Within ML-HSE, NaBaB3O6 (C2221) is found to have a predicted bandgap of 6.15 eV.
Ge on As's site in As8S9 (P2/c) was studied in an ML model of the study of a defect (r²SCAN+rVV10, against HSE06's band edges) (remark: further charges may be stable), where its energy of formation of the defect with the Fermi energy at the gap centre, in the growth limit that favours it equals 0.94 eV.
YSi2(001) (I41/amd) deposited on ZnSe(110) (F-43m) was studied in ML-r²SCAN+rVV10 with HSE06 band edges (remark: this method failed a lab check), where its n-type Schottky barrier height equals 0.95 eV.
KTa2GeAs (Cmcm) was studied in ML-r²SCAN, where its formation energy equals -0.36 eV/atom.
a (001)-oriented LaCu2ScO2Se2 surface (P4mm) (from the bulk band edges) was studied in ML-r²SCAN, where its ionization potential equals 4.98 eV.
Nb4N5/β-Ga2O3(100) was studied in ML-r²SCAN with HSE06 band edges (remark: this method failed a lab check), where its n-type Schottky barrier height equals 0.30 eV.
Within ML-r²SCAN+rVV10, Cs4GeSe4 (P-43n) is found to have a predicted bandgap of 2.53 eV.
a (110)-oriented Ag3HfTe4 surface (P-43m) was studied in ML-r²SCAN, where its γ_surf equals 0.30 J m⁻².
Li4BaAl2P4 (Immm) was studied in ML-HSE, where its predicted bandgap equals 1.59 eV.
Ca2AgGe2 (P4/mbm) was studied in ML-r²SCAN, where its Drude plasma energy ħΩ_p equals 3.62 eV.
Within ML-r²SCAN, a crystalline SiSc gate electrode on amorphous HfO2, with 7 interfacial O atoms per nm² (remark: a learned potential made the glass; this method failed a lab check) is found to have an effective gate work function φ_m,eff of 3.51 eV.
Y3Pt2As (P-3m1) was studied in ML-r²SCAN, where its formation energy equals -1.32 eV/atom.